crystal & method & remark & ideal work of separation (W_sep) [J m-2] \\
\hline
vanadium(110) on top of Zr-terminated zirconium diboride (0001) & ML-r2SCAN+rVV10 & this method failed a lab check & 4.47 \\
Pb(001) on Li3PO4(010) (lithiophosphate structure) & ML-r2SCAN+rVV10 & this method failed a lab check & 0.30 \\
platinum(001) on top of zirconium carbide (110) & ML-r2SCAN+rVV10 & this method failed a lab check & 4.91 \\
cerium(001) on top of S-terminated Ti2SC(0001) & ML-r2SCAN+rVV10 & this method failed a lab check & 3.00 \\
Ru(0001) on SiC(11−20) (4H structure) & ML-r2SCAN+rVV10 & this method failed a lab check & 3.60 \\
strontium(111) on top of dinickel silicide (210) & ML-r2SCAN+rVV10 & this method failed a lab check & 2.25 \\
potassium(110) on top of lanthanum oxybromide (001) & ML-r2SCAN+rVV10 & this method failed a lab check & 0.19 \\
CuPd(110) on top of nickel germanide (210) & ML-r2SCAN+rVV10 & this method failed a lab check & 2.91 \\
Re(0001) on In2O3(01−12) (corundum structure) & ML-r2SCAN+rVV10 & this method failed a lab check & 2.34 \\
Ni(001) on SrMoO4(112) (scheelite structure) & ML-r2SCAN+rVV10 & this method failed a lab check & 1.10 \\
bismuth(0001) on top of indium tantalate (−111) & ML-r2SCAN+rVV10 & this method failed a lab check & 0.40 \\
ruthenium aluminide (110) on top of vanadium pentoxide (001) & ML-r2SCAN+rVV10 & this method failed a lab check & 1.41 \\